As1 Pd3 Sc8 Te4 (R-3m, #166); ML-r2SCAN; ε2^inter(1 eV) 14.7
H12 La9 N2 Te6 (P-6, #174); ML-r2SCAN+rVV10 shifted to the HSE06 gap; long-wavelength limit of the optical refractive index n∞ 2.83